Approximate values from a learned model.

According to ML-r2SCAN, Pr3Al4Si6 (space group P-3m1) (remark: without LO-TO splitting) has a highest optical phonon frequency at Γ of 396 1/cm.
At the ML-r2SCAN level, Fe4CuNi5Pt (space group Cmmm) shows a heat of formation of -0.11 eV/atom.
At the ML-HSE06 level, La2Yb2NdYHo2S12 (space group I4mm) (remark: 4f levels left out) shows an estimated VBM–CBM gap of 1.57 eV.
According to ML-r2SCAN+rVV10, the VSi2(0001) (C40 type)–K(110) interface (remark: this method failed a lab check) has an ideal work of separation of 0.86 J/m^2.
According to ML-r2SCAN+rVV10, a TmTl(111)/FeSe2(001) stack (remark: this method failed a lab check) has an ideal work of separation of 2.76 J/m^2.
According to ML-DD-r2SCANH with spin-orbit coupling, Zn3Se2S (space group Pmn21) has an estimated VBM–CBM gap of 3.12 eV.
According to ML-r2SCAN, Ti4ZnC2Se (space group P-6m2) has a plasma frequency ω_p of 3.03 eV.
According to ML-r2SCAN+rVV10, KGdGeSe4 (space group P21) has an effective hole mass of 0.85 m0.